IrTiNiNb (#119) was studied in ML-DFT (r2SCAN), where its interband part of Im ε(ω) at a photon energy of 0.75 eV equals 60.
InZnNiLa2 (#11) was studied in ML-DFT (r2SCAN), where its interband part of Im ε(ω) at a photon energy of 0.75 eV equals 47.8.
ordered Zn3Si0.5Sn0.5 (#123) was studied in ML-DFT (r2SCAN), where its interband part of Im ε(ω) at a photon energy of 0.75 eV equals 56.
Within ML-DFT (r2SCAN), La2Ir3AuIn4 (P-4m2) is found to have an interband part of Im ε(ω) at a photon energy of 0.75 eV of 48.0.
Within ML-DFT (r2SCAN), BeNi6Hf (#123) is found to have an interband part of Im ε(ω) at a photon energy of 0.75 eV of 34.1.
Rh4Cu3 (#139) was studied in ML-DFT (r2SCAN), where its interband part of Im ε(ω) at a photon energy of 0.75 eV equals 103.
Within ML-DFT (r2SCAN), Ni3FeSi2 (#26) is found to have an interband part of Im ε(ω) at a photon energy of 0.75 eV of 43.4.
Ca3Mg23Al8Rh (P4/mmm) was studied in ML-DFT (r2SCAN), where its interband part of Im ε(ω) at a photon energy of 0.75 eV equals 72.
PbMo2Hf3Y5C9 (#31) was studied in ML-DFT (r2SCAN), where its interband part of Im ε(ω) at a photon energy of 0.75 eV equals 25.5.
Within ML-DFT (r2SCAN), ZnSn2Ag8 (#12) is found to have an interband part of Im ε(ω) at a photon energy of 0.75 eV of 59.
Mn2SrC2 (#70) was studied in ML-DFT (r2SCAN), where its interband part of Im ε(ω) at a photon energy of 0.75 eV equals 23.8.
Within ML-DFT (r2SCAN), Ni6MoNb (#25) is found to have an interband part of Im ε(ω) at a photon energy of 0.75 eV of 43.3.
Ta12Al2GaFe3 (P4/mcc) was studied in ML-DFT (r2SCAN), where its interband part of Im ε(ω) at a photon energy of 0.75 eV equals 55.
Ca4Sr7Ba (#8) was studied in ML-DFT (r2SCAN), where its interband part of Im ε(ω) at a photon energy of 0.75 eV equals 36.7.
Nb5Ta2Ti5 (#12) was studied in ML-DFT (r2SCAN), where its interband part of Im ε(ω) at a photon energy of 0.75 eV equals 78.
V13MgCa2Rb (#31) was studied in ML-DFT (r2SCAN), where its interband part of Im ε(ω) at a photon energy of 0.75 eV equals 40.8.
Within ML-DFT (r2SCAN), Y2In4MnGe3 (P-4m2) is found to have an interband part of Im ε(ω) at a photon energy of 0.75 eV of 56.
Within ML-DFT (r2SCAN), Ta2Nb2Cu5Ge2Ru5 (#186) is found to have an interband part of Im ε(ω) at a photon energy of 0.75 eV of 33.4.
Zn6Ag2Nb (#12) was studied in ML-DFT (r2SCAN), where its interband part of Im ε(ω) at a photon energy of 0.75 eV equals 43.0.
YbAuZn (P63mc) was studied in ML-r²SCAN+rVV10, where its interband part of Im ε(ω) at a photon energy of 0.75 eV equals 73.
V2PdNi9 (P4/mmm) was studied in ML-DFT (r2SCAN), where its interband part of Im ε(ω) at a photon energy of 0.75 eV equals 84.
Within ML-DFT (r2SCAN), La9Zr5Sb7 (#38) is found to have an interband part of Im ε(ω) at a photon energy of 0.75 eV of 32.9.
Within ML-DFT (r2SCAN), Bi3GaPt4Ba2 (#115) is found to have an interband part of Im ε(ω) at a photon energy of 0.75 eV of 32.6.
ZnPb6Hf5 (#71) was studied in ML-DFT (r2SCAN), where its interband part of Im ε(ω) at a photon energy of 0.75 eV equals 42.7.
AlW2V (#216) was studied in ML-DFT (r2SCAN), where its interband part of Im ε(ω) at a photon energy of 0.75 eV equals 55.
Au15Pd2Sc2 (#166) was studied in ML-DFT (r2SCAN), where its interband part of Im ε(ω) at a photon energy of 0.75 eV equals 52.
Within ML-DFT (r2SCAN), Cu15Tb2As3 (#2) is found to have an interband part of Im ε(ω) at a photon energy of 0.75 eV of 57.
Al4AuGa3 (#59) was studied in ML-DFT (r2SCAN), where its interband part of Im ε(ω) at a photon energy of 0.75 eV equals 119.
BiSn6La4SbTe2S2 (#10) was studied in ML-r²SCAN+rVV10, where its interband part of Im ε(ω) at a photon energy of 0.75 eV equals 21.8.
Within ML-DFT (r2SCAN), Sr3YAl20Rh4 (P4/mmm) is found to have an interband part of Im ε(ω) at a photon energy of 0.75 eV of 41.0.
Within ML-DFT (r2SCAN), PtNi3V6Al3Zr3 (#200) is found to have an interband part of Im ε(ω) at a photon energy of 0.75 eV of 55.
Pd2Ni5Ga3Y3 (#44) was studied in ML-DFT (r2SCAN), where its interband part of Im ε(ω) at a photon energy of 0.75 eV equals 54.